Properties predicted by machine learning for materials that may not exist:

Within ML-r2SCAN+rVV10, triclinic Ba7Bi2NdO8Sb (P-1, triclinic) (at a temperature of 300 K) is found to have a lattice contribution to thermal conductivity in the isotopically pure limit of 1.35 W m-1 K-1.

amorphous Si37Sb18Ge7Se23S15 was studied in ML-HSE (remark: a learned potential made the glass), where its estimated band gap excluding tail states equals 1.86 eV.

Within ML-r²SCAN, the (11-3) monoclinic N2S3Tb4 surface (C2/m, monoclinic) is found to have an E_surf of 0.77 J m-2.

amorphous Ta0.7Si0.3O2.35 on monolayer WSe2 was studied in ML-r2SCAN with hybrid band edges (remark: a learned potential made the glass; this method failed a lab check), where its conduction band offset (Ta0.7Si0.3O2.35 minus WSe2) equals 0.33 eV.